Estimates for ideal, clean interfaces

Formula & Method & Work per unit area to separate the interface into two free surfaces [J/m^2] \\
\hline
rutile-type RuO$_{2}$(110) on a cubic AuZn(100) substrate & ML-predicted r2SCAN+rVV10 & 2.68 \\